Estimated by a model fitted to DFT

crystal  symmetry  system  method  result
polar orthorhombic HfO2  -  single Cd atom replacing Hf in the first coordination shell of one F atom in place of a host O atom  ML-HSE06  binding energy (attraction positive) for Cd_Hf(-2) + F_O(-1) → Cd_Hf–F_O(-3) 0.65 eV
β-Ga2O3  -  nearest-neighbor pair of substitutional Mo on the Ga sublattice and an Ag atom occupying a Ga site  ML-HSE06  defect-pair binding energy for Ag_Ga(-2) + Mo_Ga(+1) → Ag_Ga–Mo_Ga(-1) 0.97 eV
monoclinic ZrO2  P21/c  nearest-neighbor pair of cadmium in place of one zirconium atom and aluminum on the zirconium site  ML-HSE06  complex binding energy for total charge -1 1.16 eV
tetragonal SrTiO3  -  Cd on Sr's site next to a vacancy of Ti  ML-predicted HSE06  energy gain upon Cd_Sr(0) + v_Ti(0) + h⁺ → Cd_Sr–v_Ti(+1) 0.35 eV
cubic In2O3  -  Sb on In's site next to Sn on In's site  ML-HSE06  energy released by the reaction Sb_In(+2) + Sn_In(+1) → Sb_In–Sn_In(+3) -0.7 eV
3C-SiC  F-43m  Al_C-P_Si pair  ML-predicted HSE06  binding energy evaluated at the conduction band's bottom 1.36 eV
zinc-blende CdTe  -  P-on-Cd substitution as a nearest neighbour of C at an interstitial site  ML-HSE06  binding energy (Fermi level at the valence band's top) 0 eV
diamond cubic silicon  -  complex of an interstitial vanadium atom and an interstitial vanadium atom  ML-estimated hybrid DFT (HSE06)  binding energy for EF at midgap (energy released on pairing) 0.85 eV
wurtzite GaN  P63mc  missing N atom beside the N vacancy  estimated HSE06  fixed-charge binding energy (q = +1) 0.46 eV
zinc-blende GaAs  -  V_Ga defect immediately neighbouring I on the As sublattice  ML-predicted HSE06  defect-pair binding energy for I_As(+2) + v_Ga(-2) → I_As–v_Ga(0) 2.07 eV
cubic InP  F-43m  one Ga atom in place of a host P atom in the first coordination shell of Cd on the In sublattice  ML-HSE06  complex binding energy with E_F at mid-gap 0.62 eV
hexagonal La2O3  P-3m1  complex of C in place of one O atom and Re on the La site  surrogate HSE06  pair binding energy (C_O(-2) + Re_La(0) → C_O–Re_La(-2)) 1.76 eV
wurtzite BeO  -  vacancy on the O sublattice paired with one Ca atom in place of a host Be atom at nearest-neighbour distance  ML-estimated HSE06  defect-pair binding energy for Ca_Be(0) + v_O(-4) → Ca_Be–v_O(-4) 2.7 eV
bixbyite Sc2O3  -  Fe on Sc's site next to Y on Sc's site  estimated HSE06  binding energy (positive if they attract) (Fermi level at mid-gap) 0.15 eV
anatase (TiO2)  -  Cl interstitial as a nearest neighbour of one Li atom in an interstitial position  estimated HSE06  binding energy (positive if they attract) (Cl_i(+1) + Li_i(+1) → Cl_i–Li_i(+2)) 0.11 eV
θ-Al2O3  -  Mn_i interstitial beside Hf on the Al site  estimated HSE06  binding energy (positive if they attract) (Hf_Al(+1) + Mn_i(+3) → Hf_Al–Mn_i(+4)) -1.52 eV
2H-WSe2  P63/mmc  single O atom replacing Se with Sr on the W sublattice as its nearest neighbour  surrogate HSE06  binding energy (positive if they attract) (O_Se(0) + Sr_W(-1) → O_Se–Sr_W(-1)) 1.18 eV
h-BN  P63/mmc  W on B's site next to interstitial H  ML-predicted HSE06  binding energy (positive if they attract) (W_B(+1) + H_i(0) → W_B–H_i(+1)) 3.33 eV
rutile GeO2  P42/mnm  1NN complex of interstitial H with substitutional Sn on the Ge site  ML-estimated HSE06  binding energy in the neutral charge state 0.01 eV
HfZrO4  Pc  complex of Zn in place of one Hf atom and a F atom at an interstitial site, an ordered alloy  ML-predicted HSE06  fixed-charge binding energy (q = +1) 1.21 eV
cubic Y2O3  Ia-3  complex of Hf in place of one Y atom and Sn in place of one Y atom  ML-estimated HSE06  charge-conserving binding energy for Hf_Y(0) + Sn_Y(-1) → Hf_Y–Sn_Y(-1) 0.52 eV
rhombohedral LaAlO3  R-3c  Sc on Al's site next to Sr on La's site  surrogate HSE06  pair binding energy at total charge +1 0.29 eV
diamond-cubic Ge  Fd-3m  1NN complex of Mg at a site normally held by Ge with one F atom in an interstitial position  ML-estimated HSE06  binding energy (positive if they attract) (between neutral defects) 1.55 eV
zinc-blende GaSb  F-43m  Li on Ga's site next to Mn on Ga's site  ML-predicted HSE06  binding energy (positive if they attract) (Li_Ga(-2) + Mn_Ga(0) → Li_Ga–Mn_Ga(-2)) 0 eV